Estimates from a network trained on simulations for known or invented materials (not simulated directly).

ML-r²SCAN predicts that TcPdPt2 (#123) (remark: probably metallic, and in good metals electrons carry most of the heat) has a κ_min of 0.9 W/mK.
ML-r²SCAN gives Mg3NiPd2Ga3 (#189) (remark: probably metallic, and in good metals electrons carry most of the heat) a κ_min of 0.8 W/mK.
ML-r²SCAN gives UPd2Al3 (#191) (remark: probably metallic, and in good metals electrons carry most of the heat) a κ_min of 0.9 W/mK.
ML-r²SCAN predicts that CaAgZn (Pnma) (remark: probably metallic, and in good metals electrons carry most of the heat) has a κ_min of 0.52 W/mK.
ML-r²SCAN predicts that Pb2TmSbO6 (#15) has a κ_min of 0.9 W/mK.
ML-r²SCAN predicts that ZnBe2S4 (Fd-3m) has a κ_min of 1.2 W/mK.
ML-r²SCAN predicts that TiTa6W5 (P2/m) (remark: probably metallic, and in good metals electrons carry most of the heat) has a κ_min of 0.74 W/mK.
ML-r²SCAN predicts that Zr4Mn2In5 (#10) (remark: probably metallic, and in good metals electrons carry most of the heat) has a κ_min of 0.72 W/mK.
ML-r²SCAN predicts that Ca3TeO6 (P-3) has a κ_min of 1.3 W/mK.
ML-r2SCAN+rVV10 predicts that C8H20AlNO (P-1) has a κ_min of 1.1 W/mK.
ML-r2SCAN+U gives MnSiAs2O6 (#2) a κ_min of 0.79 W/mK.
ML-r²SCAN gives Zr9Ti9Co4Ni9Po6Te2 (P-62m) (remark: probably metallic, and in good metals electrons carry most of the heat) a κ_min of 0.79 W/mK.
ML-r²SCAN gives TiCuRe6 (P4/mmm) (remark: probably metallic, and in good metals electrons carry most of the heat) a κ_min of 1.0 W/mK.
ML-r²SCAN predicts that Mg4ZrNb3Zn4 (#15) (remark: probably metallic, and in good metals electrons carry most of the heat) has a κ_min of 0.9 W/mK.
ML-r²SCAN predicts that VGaNi4IrPt24 (#119) (remark: probably metallic, and in good metals electrons carry most of the heat) has a κ_min of 0.80 W/mK.
ML-r²SCAN predicts that WNiRu (#38) (remark: probably metallic, and in good metals electrons carry most of the heat) has a κ_min of 1.1 W/mK.
ML-r²SCAN predicts that HfV5 (#65) (remark: probably metallic, and in good metals electrons carry most of the heat) has a κ_min of 0.9 W/mK.
ML-r²SCAN predicts that HfGa8Pt2Au3 (#176) (remark: probably metallic, and in good metals electrons carry most of the heat) has a κ_min of 0.61 W/mK.
ML-r²SCAN gives ZrGa5NiPt3 (#164) (remark: probably metallic, and in good metals electrons carry most of the heat) a κ_min of 0.71 W/mK.
ML-r²SCAN predicts that CaMg3(SiO3)4 (#155) has a κ_min of 2.1 W/mK.
ML-r2SCAN+rVV10 predicts that Sr6P3N (R-3) has a κ_min of 0.45 W/mK.
ML-r²SCAN predicts that Y3CuGa3 (#12) (remark: probably metallic, and in good metals electrons carry most of the heat) has a κ_min of 0.77 W/mK.
ML-r2SCAN+rVV10 gives Fr3NaGdAl3Te8 (Fd-3m) a κ_min of 0.29 W/mK.
ML-r2SCAN+rVV10 predicts that C14H14Li2CuN2O2 (#2) has a κ_min of 1.0 W/mK.